Estimates, from a fitted model

Columns: ML-estimated mean atomic volume [Å³]; ML-estimated total thermal conductivity [W/(m K)]
H12PtC4Se2Cl2O2 is 11.99 1.32
BiSeIS3 is 27.9 0.75
NbTeBrO4 is 17.30 1.51
Li2ScAs2S2F23 is 14.16 1.04
RbLi2Ga2P3O9 is 13.34 2.40
Co0.2Ni2.8V2O8 is 10.78 4.54
DyCd is 25.6 18.3
TaGaH9C3Cl3O (Cc) is 13.62 1.50
Co3NaSi is 13.45 16.2
Dy5C2I9 is 34.1 0.93
CsV2MoHO9 is 15.14 1.38
VBi2NCl14 is 27.5 0.59
scandium iodide is 38.3 1.24
Ca2Co6NiP6O24 is 11.21 2.83
Cr3O2 is 10.56 8.3
AgLi3PbO4 is 11.84 2.43
TaH8N2F7 is 9.03 1.52
K2MgSn is 37.4 1.63
Li4Be3As2.82P0.18ClO12 is 11.93 4.36
YbMg2As2 (P-3m1) is 23.1 3.57
Nd5NO10 is 14.76 1.88
VCl0.85F0.15O is 15.75 4.85
F4IKO is 17.32 0.62
Sr3Al2.76In0.24N5 is 14.95 2.83